Surrogate-model predictions

Crystal & Method & Remark & Result \\
\hline
Pm-3m MgAu (111) on top of Pmmn Cu$_{3}$Al (100) & surrogate r2SCAN+rVV10 & - & interface separation energy 2.39 J m⁻² \\
P6$_{3}$/mmc PtSn (10-11) on top of Fmmm Cs$_{2}$P$_{3}$ (001) & surrogate r2SCAN+rVV10 & this method failed a lab check: work of separation & interface separation energy 0.53 J m⁻² \\
Ni (111) bonded to Al-ended Nb$_{2}$AlC (0001) & surrogate r2SCAN+rVV10 & this method has passed no lab check, and failed one on pairs that react & work of interfacial separation per unit area 4.54 J m⁻² \\
Fm-3m La (110) on top of Fm-3m VH$_{2}$ (110) & surrogate r2SCAN+rVV10 & - & interface separation energy 2 J m⁻² \\
TiN(001) on RuO2(100) (rutile structure) & surrogate r2SCAN+rVV10 & this method has passed no lab check, and failed one on pairs that react & work of interfacial separation per unit area 2.57 J m⁻² \\
I222 Ag$_{2}$BaSnS$_{4}$ (001) on top of Pm-3m Ca$_{3}$BiN (100) & surrogate r2SCAN+rVV10 & - & interface separation energy 1.15 J m⁻² \\
P2$_{1}$/m HfTe$_{3}$ (001) on top of Fm-3m YH$_{2}$ (111) & surrogate r2SCAN+rVV10 & - & interface separation energy 1.2 J m⁻² \\
P6$_{3}$/mmc NbSe$_{2}$ (0001) on top of Pnma HfSi (001) & surrogate r2SCAN+rVV10 & - & interface separation energy 1.28 J m⁻² \\